Approximate values: calculated results with some random noise added.

Using approximate HSE, we find that the highest transition-state energy among solute hops for the calcium–vacancy pair moving on the aluminum sublattice in AlN (P6₃mc, wurtzite, -4 charge state) (remark: The guest and the vacancy have formal charges of one sign, so they may repel, and be kept together only by the definition) is about 0.8 eV.
What does approximate r²SCAN give for the E(solute at interface) − E(solute in bulk GaAs) of the Sc-for-Al or Sc-for-Ga substitution at the heterointerface of Al₀.₂₅Ga₀.₇₅As on (001)-oriented GaAs (1.56×10¹⁴ cm⁻²)? 0.0 eV.
Note on Hg in Pd at 450 K: ΔG_seg (bulk → GB) with approximate r²SCAN is about 0.0 eV.
Within approximate r²SCAN, the charge-state transition level (2-/3-) referenced to the VBM for the vacancy-magnesium pair (VAl–MgAl) in wurtzite AlN (P6₃mc) (remark: Mg_Al–v_Al can rearrange into a lower defect) comes to about 2.58 eV.
Entry for the oxygen-germanium pair (Oᵢ–Ge_Si) in 4H-SiC (P6₃mc): approximate HSE metastable charge-state transition level (-/2-) under the CBM = 1.2 eV.
The approximate HSE functional places the E(solute at interface) − E(solute in bulk In₀.₂₅Ga₀.₇₅N) for the Cd-for-Ga or Cd-for-In substitution at the heterointerface of In₀.₂₅Ga₀.₇₅N on (0001)-oriented GaN (2.85×10¹⁴ cm⁻²) (remark: a nearly equal site gives another shift) at about 0.08 eV.
As for an interfacial Sn_Ge or Sn_Si defect in the Ge/Si(111) heterostructure (1.95×10¹⁴ cm⁻²), the interface segregation energy E_seg with respect to bulk Si with approximate HSE comes out at about -0.03 eV.
When C on O's site next to In on Hf's site in monoclinic HfO2 (P21/c) is treated with approximate r²SCAN, the E(d = 4.6 Å) − E(nearest pair) for q = -3 (lowest found) is about -0.06 eV.
